Estimated by a model fitted to DFT

| compound | symmetry | case | functional | migration barrier [eV] |
|---|---|---|---|---|
| zinc blende boron nitride | - | diffusion of interstitial Pt, neutral charge state | ML-r2SCAN | 1.47 |
| 3C-silicon carbide | - | diffusion of interstitial W, neutral charge state | surrogate HSE06 | 2.34 |
| AlAs | F-43m | Br migration by the interstitial mechanism, zinc-blende, charge +1 | ML-HSE06 | 1.39 |
| zinc blende gallium phosphide | - | I–vacancy pair moving on the P sublattice, 3- charge state | estimated r2SCAN | 3.41 |
| CaF2 | Fm-3m | Zr migration by the interstitial mechanism, fluorite-type, charge +2 | ML-estimated HSE06 | 2.1 |
| rhombohedral lithium tantalate | - | diffusion of interstitial Si, 4+ charge state | ML-predicted r2SCAN | 2.46 |
| rutile germania | - | diffusion of interstitial Ga, 3+ charge state | estimated HSE06 | 0.28 |
| diamond-cubic silicon | - | diffusion of interstitial W, neutral charge state | ML-HSE06 | 1.86 |
| fluorite-type cobalt disilicide | - | Lu–vacancy pair moving on the Co sublattice | estimated r2SCAN | 2.67 |
| rutile titanium dioxide | - | diffusion of interstitial W, 4+ charge state | ML-predicted HSE06 | 1.75 |
| ZrO2 | P42/nmc | Au migration by the interstitial mechanism, tetragonal, charge +1 | ML-HSE06 | 1.5 |
| zinc blende cadmium telluride | - | diffusion of interstitial N, 1- charge state | ML-HSE06 | 1.08 |
| wurtzite zinc oxide | - | diffusion of interstitial N, 1- charge state | ML-estimated r2SCAN | 1.7 |
| rhombohedral LAO | - | diffusion of interstitial Cu, neutral charge state | estimated HSE06 | 1.18 |
| β-silicon nitride | - | diffusion of interstitial Pd, 2+ charge state | ML-predicted r2SCAN | 0.34 |
| AlN | P63mc | Lu migration by the interstitial mechanism, wurtzite, charge +3 | surrogate r2SCAN | 1.55 |
| Al2O3 | C2/m | As migration by the vacancy mechanism, θ-phase, on O's site, paired with a vacancy of O, charge +1 | ML-HSE06 | 2.81 |
| orthorhombic yttrium fluoride | - | diffusion of interstitial Cu, 1+ charge state | ML-r2SCAN | 1.13 |
| α-quartz silica | - | diffusion of interstitial Br, 1- charge state | estimated r2SCAN | 0.21 |
| wurtzite beryllium oxide | - | diffusion of interstitial Pt, neutral charge state | ML-predicted r2SCAN | 1.07 |
| polar orthorhombic hafnia | - | diffusion of interstitial N, 1- charge state | ML-predicted HSE06 | 1.16 |
| Y2O3 | Ia-3 | Hf migration by the interstitial mechanism, bixbyite, charge +2 | estimated r2SCAN | 2.17 |
| fcc iridium | - | Au–vacancy pair moving on the Ir sublattice | surrogate r2SCAN | 2.47 |
| C | Fd-3m | Ag migration by the vacancy mechanism, diamond-cubic, on C's site, paired with a vacancy of C, charge +1 | surrogate HSE06 | 8.67 |